Machine-learning estimates, not calculations

Within ML-HSE, N_O-K_i in monoclinic HfO2 (space group P21/c, monoclinic) (remark: shallow levels aren't counted) is found to have a transition level above valence band (+3/+2) of 1.45 eV.